Estimated by a model fitted to DFT

## Pm-3m YbHg(110) on I-42d CuInSe2(101)
ML-estimated r2SCAN+rVV10 results
remark: this method failed a lab check: work of separation
work of separation: 1.79 J/m²

## cubic YNiBi(110) on top of cubic iron monosilicide (110)
ML-estimated r2SCAN+rVV10 results
work of separation: 2.99 J/m²

## rhombohedral HgIn(01-12) on top of tetragonal lanthanum oxyfluoride (100)
ML-estimated r2SCAN+rVV10 results
remark: this method failed a lab check: work of separation
work of separation: 0.67 J/m²

## tetragonal niobium arsenide (001) on top of cubic beryllium sulfide (100)
ML-estimated r2SCAN+rVV10 results
remark: this method failed a lab check: work of separation
work of separation: 2.73 J/m²

## tetragonal CoPt(001) on top of tetragonal Cu2HgGeS4(001)
ML-estimated r2SCAN+rVV10 results
remark: this method failed a lab check: work of separation
work of separation: 2.79 J/m²

## trigonal tantalum hemicarbide (0001) on top of orthorhombic Sr2PdO3(001)
ML-estimated r2SCAN+rVV10 results
remark: this method failed a lab check: work of separation
work of separation: 1.9 J/m²

## hexagonal chromium aluminum carbide (0001) on top of rhombohedral indium fluoride (01-12)
ML-estimated r2SCAN+rVV10 results
remark: this method failed a lab check: work of separation
work of separation: 2.62 J/m²

## orthorhombic Cu3Sn(021) on top of tetragonal PdHg(110)
ML-estimated r2SCAN+rVV10 results
work of separation: 1.99 J/m²

## Pm-3m YbIn(100) on P-4m2 HgCdTe2(100) [zincblende (110)]
ML-estimated r2SCAN+rVV10 results
remark: this method failed a lab check: work of separation
work of separation: 1.93 J/m²

## orthorhombic phosphorus pentoxide (100) on top of rhombohedral barium hexafluorostannate (01-12)
ML-estimated r2SCAN+rVV10 results
work of separation: 0.54 J/m²

## monoclinic Co2Al9(001) on top of D022 NbGa3(001)
ML-estimated r2SCAN+rVV10 results
work of separation: 3.62 J/m²

## L21 Co2FeAl(100) on top of β-W(100)
ML-estimated r2SCAN+rVV10 results
work of separation: 5.04 J/m²

## C40 niobium digermanide (10-10) on top of cubic scandium oxide (110)
ML-estimated r2SCAN+rVV10 results
remark: this method failed a lab check: work of separation
work of separation: 1.97 J/m²

## P63/mmc Os(0001) on I4/mmm Y2BiO2(101)
ML-estimated r2SCAN+rVV10 results
work of separation: 1.85 J/m²

## CsCl-type TbZn(100) on top of hexagonal molybdenum ditelluride (0001)
ML-estimated r2SCAN+rVV10 results
remark: this method failed a lab check: work of separation
work of separation: 1.66 J/m²

## rhombohedral Sb2TeSe2(0001) on top of orthorhombic thallium iodide (010)
ML-estimated r2SCAN+rVV10 results
work of separation: 0.31 J/m²

## L12 ScRh3(110) on top of orthorhombic scandium monogermanide (111)
ML-estimated r2SCAN+rVV10 results
work of separation: 3.83 J/m²

## cubic TaIr3(111) on top of fluorite thorium dioxide (111)
ML-estimated r2SCAN+rVV10 results
remark: this method failed a lab check: work of separation
work of separation: 1.49 J/m²

## tetragonal AgLaOS(001) on top of cubic rubidium calcium fluoride (100)
ML-estimated r2SCAN+rVV10 results
work of separation: 0.65 J/m²

## C15 YRh2(111) on top of cubic TiIr3(111)
ML-estimated r2SCAN+rVV10 results
work of separation: 4.13 J/m²

## tetragonal NbPd3(112) on top of rhombohedral cadmium chloride (0001)
ML-estimated r2SCAN+rVV10 results
remark: this method failed a lab check: work of separation
work of separation: 0.54 J/m²

## cubic lanthanum phosphide (100) on top of tetragonal yttrium pyrogermanate (001)
ML-estimated r2SCAN+rVV10 results
work of separation: 1.05 J/m²

## P6/mmm YSi2(11-20) on Pm-3m Ca3SnO(110)
ML-estimated r2SCAN+rVV10 results
remark: this method failed a lab check: work of separation
work of separation: 1.02 J/m²

## hexagonal ruthenium(10-10) on top of tetragonal iron platinum (001)
ML-estimated r2SCAN+rVV10 results
work of separation: 5.38 J/m²

## fcc copper(111) on top of cubic YIr2(110)
ML-estimated r2SCAN+rVV10 results
work of separation: 3.39 J/m²

## cubic ScPt3(100) on top of hexagonal niobium nitride (10-10)
ML-estimated r2SCAN+rVV10 results
work of separation: 3.41 J/m²

## marcasite-type nickel diantimonide (010) on top of orthorhombic Hf3AlN(021)
ML-estimated r2SCAN+rVV10 results
work of separation: 2.38 J/m²

## cubic PdCu3(110) on top of B2 TbMg(100)
ML-estimated r2SCAN+rVV10 results
work of separation: 3.37 J/m²

## cubic V3Sb(110) on top of cubic barium oxide (100)
ML-estimated r2SCAN+rVV10 results
remark: this method failed a lab check: work of separation
work of separation: 1.93 J/m²

## palladium(111) deposited on Ta-terminated Ta2AlC(0001) (211 MAX structure)
ML-estimated r2SCAN+rVV10 results
remark: this method has passed no lab check, and failed one on pairs that react
work of separation: 5.45 J/m²

## cubic lanthanum tristannide (100) on top of cubic germanium(111)
ML-estimated r2SCAN+rVV10 results
remark: this method failed a lab check: work of separation
work of separation: 1.85 J/m²

## Fd-3m LaPt2(110) on P-4m2 InGaP2(112) [zincblende (110)]
ML-estimated r2SCAN+rVV10 results
remark: this method failed a lab check: work of separation
work of separation: 2.2 J/m²